| Crystal | Theory | Remark | Estimated Tauc gap [eV] |
|---|---|---|---|
| amorphous TiTeS (atomic ratio Ti:Te:S = 17:40:43) | ML-r2SCAN with HSE06's shift | a learned potential made the glass; this method failed a lab check | 0.9 |
| amorphous Y53B47 oxide | ML-r2SCAN with HSE06's shift | a learned potential made the glass; this method failed a lab check | 6.2 |
| amorphous Ga38Si6Se36Sb20 | ML-r2SCAN with HSE06's shift | a learned potential made the glass; this method failed a lab check | 0.9 |
| amorphous ZnTeSe (atomic ratio Zn:Te:Se = 8:74:18) | ML-r2SCAN with HSE06's shift | a learned potential made the glass; this method failed a lab check | 0.6 |
| amorphous Al₂₃.₅Zr₈.₉Si₄.₈O₆₂.₈ | ML-r2SCAN with HSE06's shift | a learned potential made the glass; this method failed a lab check | 5.6 |
| amorphous Bi58Fe23Zr19 oxide | ML-r2SCAN with HSE06's shift | a learned potential made the glass; this method failed a lab check | 3.4 |
| amorphous Sb13As6Te35Se46 | ML-r2SCAN with HSE06's shift | a learned potential made the glass; this method failed a lab check | 0.8 |
| amorphous Si43Mg42K15 oxide | ML-r2SCAN with HSE06's shift | a learned potential made the glass; this method failed a lab check | 5.6 |
| amorphous Si₁₅.₆Nb₈.₉Ti₇.₃O₆₈.₂ | ML-r2SCAN with HSE06's shift | a learned potential made the glass; this method failed a lab check | 4.5 |
| amorphous Y₂₀.₉Ge₈.₃La₆.₈Si₁.₉O₆₂ | ML-r2SCAN with HSE06's shift | a learned potential made the glass; this method failed a lab check | 5.3 |
| amorphous hafnium titanium oxide (Ti/(Hf+Ti) = 0.19) | ML-r2SCAN with HSE06's shift | a learned potential made the glass; this method failed a lab check | 4.3 |
| amorphous La₂₃Al₇.₄Zr₄.₇Sc₃.₉O₆₀.₉ | ML-r2SCAN with HSE06's shift | a learned potential made the glass; this method failed a lab check | 5.3 |
| amorphous Hf₂₂.₃Y₉.₁Ti₃.₅O₆₅.₂ | ML-r2SCAN with HSE06's shift | a learned potential made the glass; this method failed a lab check | 4.5 |
| amorphous Al₃₁.₇Si₆.₉O₆₁.₄ | ML-r2SCAN with HSE06's shift | a learned potential made the glass; this method failed a lab check | 5.8 |
| LuAgGa glass (atomic ratio Lu:Ag:Ga = 67:21:12) | ML-r2SCAN with HSE06's shift | a learned potential made the glass; this method failed a lab check | 2.3 |
| amorphous SbTeS (atomic ratio Sb:Te:S = 55:17:28) | ML-r2SCAN with HSE06's shift | a learned potential made the glass; this method failed a lab check | 0.6 |
| amorphous Mo61Y39 oxynitride with 7% N | ML-r2SCAN with HSE06's shift | a learned potential made the glass; this method failed a lab check | 3.9 |
| amorphous AlAsSbTe (atomic ratio Al:As:Sb:Te = 7:17:35:41) | ML-r2SCAN with HSE06's shift | a learned potential made the glass; this method failed a lab check | 0.6 |
| amorphous Al₁₄.₁Si₁₁.₆P₁₀.₅O₄₉.₇N₁₄ | ML-r2SCAN with HSE06's shift | a learned potential made the glass; this method failed a lab check | 5.9 |
| amorphous Li₃₁.₄Si₁₇.₆O₅₁ | ML-r2SCAN with HSE06's shift | a learned potential made the glass; this method failed a lab check | 6.1 |
| amorphous Al₁₉.₆Ta₁₂.₃La₃.₂O₆₄.₉ | ML-r2SCAN with HSE06's shift | a learned potential made the glass; this method failed a lab check | 5.0 |
| amorphous Si₂₂.₈Mg₁₆.₂La₂.₅O₄₄.₅N₁₄ | ML-r2SCAN with HSE06's shift | a learned potential made the glass; this method failed a lab check | 5.5 |
| amorphous Te₁₂.₉Ti₇.₉Si₇.₅Pb₇.₅O₆₄.₂ | ML-r2SCAN with HSE06's shift | a learned potential made the glass; this method failed a lab check | 3.8 |
| amorphous AsSbSe (atomic ratio As:Sb:Se = 48:25:27) | ML-r2SCAN with HSE06's shift | a learned potential made the glass; this method failed a lab check | 0.7 |
| amorphous Si₂₁.₆Ca₁₄.₁Zn₃.₅O₆₀.₈ | ML-r2SCAN with HSE06's shift | a learned potential made the glass; this method failed a lab check | 5.7 |
| amorphous Si67Zn27Ta6 oxide | ML-r2SCAN with HSE06's shift | a learned potential made the glass; this method failed a lab check | 5.1 |
| amorphous Te₂₅.₅Ga₄.₉La₄.₅O₆₅.₁ | ML-r2SCAN with HSE06's shift | a learned potential made the glass; this method failed a lab check | 3.7 |
| amorphous Y₁₈.₆Zr₁₇.₉O₆₃.₆ | ML-r2SCAN with HSE06's shift | a learned potential made the glass; this method failed a lab check | 5.2 |
| amorphous Ta₂₃.₈Zr₅.₆O₇₀.₆ | ML-r2SCAN with HSE06's shift | a learned potential made the glass; this method failed a lab check | 4.7 |
| amorphous Ta₁₉.₈Ti₈.₇Te₁.₅O₇₀ | ML-r2SCAN with HSE06's shift | a learned potential made the glass; this method failed a lab check | 4.3 |
| amorphous Al₁₃.₆Si₉.₉B₉.₉Ta₃.₃O₆₃.₃ | ML-r2SCAN with HSE06's shift | a learned potential made the glass; this method failed a lab check | 5.6 |
| amorphous Hf68Mo32 oxide | ML-r2SCAN with HSE06's shift | a learned potential made the glass; this method failed a lab check | 3.9 |